# Values estimated by a neural network for materials that may not exist (not first-principles results)

Calculations on CaFePtSi2 in I-4m2, tetragonal with ML-r²SCAN yield a shear modulus of 67 GPa.
With ML-r2SCAN+U, we obtain for C2CaCrO6 (0 0 1) in P-1, triclinic a surface energy of 0.53 J/m2.
Calculations on Mg36.3Ga14.8O29.8N19.1 glass with ML-r²SCAN (remark: a learned potential made the glass) yield a predicted gap with tail states of 2.21 eV.
With ML-r²SCAN, we obtain for Mn2Pd5Sb in Pbam a plasma frequency of 3.20 eV.
Calculations on F5MnNa2 (1 0 1) in P21/c, monoclinic with ML-r²SCAN yield an ionization energy of 5.81 eV.
With ML-r²SCAN, we obtain for As2MgSi in Pna21, orthorhombic a static dielectric constant of 10.7.
With ML-r2SCAN+rVV10, we obtain for As2BaGeHgNa in Pmma, orthorhombic a bulk modulus of 37.7 GPa.
Calculations on Ag3AlInLa2Sr4 (1 0 4) in P4/nmm, tetragonal with ML-RPBE yield an adsorption energy of O by RPBE of -2.49 eV.
Calculations on a-SiO2/a-HfO2 (oxide layer: 50% Ba + 50% Ho, 10.9×10¹⁴ cations/cm²) with ML-r²SCAN (remark: a learned potential made the glass; this method failed a lab check; the HfO2 is largely crystalline) yield a threshold shift of -0.921 V.
With ML-r2SCAN+rVV10 with HSE06 band edges, we obtain for sodium(110) on an yttrium orthoaluminate (010) (orthorhombic perovskite structure) substrate an electron barrier of 3.02 eV.
With ML-HSE, we obtain for CsH2NO3Se in P21/c, monoclinic a predicted band gap of 5.87 eV.
With an ML model of a dielectric-dependent hybrid with spin–orbit coupling, we obtain for the interface of β-Al0.75In0.5Ga0.75O3 with β-In0.25Al0.75GaO3, pseudomorphic on β-In0.25Ga1.75O3(010) (remark: this method failed a lab check) a hole barrier from the first layer into the second of -0.01 eV.
Calculations on Ga3Mg3Sb in C2/m, monoclinic with ML-r²SCAN yield a plasma frequency of 4.22 eV.
Calculations on KHC4O4F2 (1 0 0) in Pbcm, orthorhombic (from the bulk band edges) with ML-HSE yield an ionization energy of 7.20 eV.
With ML-r2SCAN+rVV10, we obtain for a dilute Ir solute in Bi in R-3m a heat of solution from its element of 1.92 eV.
Calculations on Im-3m niobium(110) on a Pnma neodymium orthoborate (100) substrate with ML-r2SCAN+rVV10 (remark: this method failed a lab check) yield a work of separation of 1.55 J/m².
Calculations on CaO4Sr (1 0 -1) in C2/m, monoclinic with ML-r²SCAN yield an ionization energy of 4.85 eV.
With ML-HSE06 with spin–orbit coupling, we obtain for the interface of Al0.9375In0.0625N with Mg0.0625Cd0.25Zn0.6875O, pseudomorphic on GaN(10−10) (remark: this method failed a lab check) an electron barrier from the first layer into the second of -1.54 eV.
With ML-r2SCAN+rVV10 with HSE06 band edges, we obtain for Y(0001) on CaF2(111) (fluorite structure) an electron barrier of 1.94 eV.
With ML-r²SCAN, we obtain for the (0001) surface of SrCoAs in P63/mmc a surface energy of 0.98 J/m2.
Calculations on Hf-Zr-Al-Sc-O glass (cation ratio Hf:Zr:Al:Sc = 59:30:7:4) with ML-r2SCAN with HSE06's shift (remark: a learned potential made the glass; this method failed a lab check) yield a predicted Tauc gap of 5.30 eV.
Calculations on yttrium-silicon glass (36 at.% Y and 64 at.% Si) with ML-r²SCAN (remark: a learned potential made the glass) yield a formation energy of -0.42 eV/atom.
Calculations on Ac3InO6 (11-20) in R-3, rhombohedral (from the bulk band edges) with ML-r²SCAN yield an ionization energy of 4.26 eV.
Calculations on the (111) surface of Sr15Mg3Ru10O41 in Pmm2 with ML-r²SCAN yield a work function of 3.97 eV.
Calculations on Sr substituting for Ga in GaPSe4 in I-4, tetragonal with ML-r2SCAN+rVV10 with HSE06 band edges (remark: further charges may be stable) yield a transition level above valence band (0/-1) of 0.63 eV.
With ML-r2SCAN with HSE06 band edges, we obtain for 3C-SiC(110) covered by vanadium aluminum carbide (remark: this method failed a lab check) an electron barrier of 0.39 eV.
With ML-r²SCAN, we obtain for O18PtRa6Ti5 in P3m1, trigonal a predicted band gap of 2.37 eV.
Calculations on DyFSe (3 0 1) in P213, cubic with ML-r²SCAN yield a surface energy of 0.69 J/m2.
Calculations on CO8Ti3 in P4/nmm, tetragonal with ML-r²SCAN yield a formation energy of -2.67 eV/atom.
Calculations on the interface of Al0.5In0.5As with In0.5Al0.5As0.875Sb0.125, pseudomorphic on GaAs0.375Sb0.625(001) with ML-HSE06 with spin–orbit coupling (remark: this method failed a lab check) yield a hole barrier from the first layer into the second of -0.15 eV.
With ML-r2SCAN+rVV10 with HSE06 band edges, we obtain for a film of P4/mmm titanium aluminide (110) on Pnma beryllium aluminate (100) (remark: this method failed a lab check) an electron barrier of 4.29 eV.
Calculations on C17H12I2N2O2 (1 0 0) in C2, monoclinic with ML-r2SCAN+rVV10 yield a surface energy of 0.11 J/m2.